Surrogate-model predictions

{"formula": "high-temperature BaGeO3 (001)/tetragonal LaOBr (001)", "xc": "ML-predicted r2SCAN+rVV10", "ideal work of separation [J/m²]": 0.3}